Machine-learning estimates for real and hypothetical materials.

Re3Fe2 (space group P4132) by ML-r2SCAN meta-GGA → electron-phonon resistivity at 300 K 110 μΩ·cm
tetragonal YCo2As2 (space group I4/mmm) by ML-DFT (PBEsol) → electron-phonon resistivity at 300 K 23.5 μΩ·cm
Na2H (space group R-3m) by ML-r2SCAN meta-GGA → electron-phonon resistivity at 300 K 8.7 μΩ·cm
VRe (space group Pm-3m) by ML-r2SCAN meta-GGA → electron-phonon resistivity at 300 K 6.1 μΩ·cm
Ta24Nb8AlGa3 (space group Pnnn) by ML-r2SCAN meta-GGA → electron-phonon resistivity at 300 K 123 μΩ·cm
monoclinic Zr24Nb6In3C3N31 (space group C2/m) by ML-r2SCAN meta-GGA → electron-phonon resistivity at 300 K 73 μΩ·cm
trigonal Pd5As3 (space group P3121) by ML-PBEsol with spin–orbit coupling → electron-phonon resistivity at 300 K 81 μΩ·cm
cubic LiMgAgAl (space group F-43m) by ML-r2SCAN meta-GGA → electron-phonon resistivity at 300 K 5.2 μΩ·cm
hexagonal Lu7TiGe16 (space group P6222) by ML-PBEsol with spin–orbit coupling → electron-phonon resistivity at 300 K 45.6 μΩ·cm
RuP2 (space group I4/mcm) by ML-r2SCAN meta-GGA → electron-phonon resistivity at 300 K 28.8 μΩ·cm
monoclinic Zn3TiN4 (space group C2/m) by ML-r2SCAN meta-GGA → electron-phonon resistivity at 300 K 57 μΩ·cm
cubic Y3InO (space group Pm-3m) by ML-DFT (PBEsol) → electron-phonon resistivity at 300 K 26.7 μΩ·cm
trigonal Mg2Co3As (space group P-3m1) by ML-r2SCAN meta-GGA → electron-phonon resistivity at 300 K 19.6 μΩ·cm
hexagonal Al6GaCu15Tc (space group P63/mmc) by ML-DFT (PBEsol) → electron-phonon resistivity at 300 K 23.8 μΩ·cm
trigonal Ti2In (space group P-3m1) by ML-PBEsol with spin–orbit coupling → electron-phonon resistivity at 300 K 77 μΩ·cm
tetragonal SiIn3 (space group P42/mnm) by ML-DFT (PBEsol) → electron-phonon resistivity at 300 K 25.6 μΩ·cm
hexagonal Ti5Si3O (space group P63/mcm) by ML-r2SCAN meta-GGA → electron-phonon resistivity at 300 K 48 μΩ·cm
hexagonal SrTa2Al9 (space group P6/mmm) by ML-r2SCAN meta-GGA → electron-phonon resistivity at 300 K 26.4 μΩ·cm
orthorhombic Lu3Au4In2Ge2 (space group Immm) by ML-r2SCAN meta-GGA → electron-phonon resistivity at 300 K 37.2 μΩ·cm
orthorhombic Co3SiN4 (space group Pmn21) by ML-DFT (PBEsol) → electron-phonon resistivity at 300 K 65 μΩ·cm
monoclinic Tl2Y3Te6 (space group C2/m) by ML-r2SCAN meta-GGA → electron-phonon resistivity at 300 K 71 μΩ·cm
Ir2Al2Si (space group P-3m1) by ML-r2SCAN meta-GGA → electron-phonon resistivity at 300 K 12.0 μΩ·cm
Ti2Si2SnSN2 (space group P1) by ML-r2SCAN meta-GGA → electron-phonon resistivity at 300 K 30.4 μΩ·cm
tetragonal Hg2Cd (space group I4/mmm) by ML-DFT (PBEsol) → electron-phonon resistivity at 300 K 14.1 μΩ·cm
tetragonal SrSc9Si2Pd7 (space group I4/mmm) by ML-r2SCAN meta-GGA → electron-phonon resistivity at 300 K 40.0 μΩ·cm
Rh2Pd5Pt5 (space group C2/m) by ML-r2SCAN meta-GGA → electron-phonon resistivity at 300 K 15.2 μΩ·cm
rhombohedral LaNi4As2 (space group R-3m) by ML-PBEsol with spin–orbit coupling → electron-phonon resistivity at 300 K 32.8 μΩ·cm
tetragonal CaLa9Sc9AlIn4 (space group P4/nmm) by ML-r2SCAN meta-GGA → electron-phonon resistivity at 300 K 147 μΩ·cm
monoclinic Nb2CuP (space group P21/m) by ML-r2SCAN meta-GGA → electron-phonon resistivity at 300 K 34.7 μΩ·cm
Ba2Ag3P3 (space group C2/c) by ML-r2SCAN meta-GGA → electron-phonon resistivity at 300 K 74 μΩ·cm
cubic Nb6Cu16Ge7 (space group Fm-3m) by ML-r2SCAN meta-GGA → electron-phonon resistivity at 300 K 70 μΩ·cm
rhombohedral strontium disilicide (space group R-3m) by ML-r2SCAN meta-GGA → electron-phonon resistivity at 300 K 35.0 μΩ·cm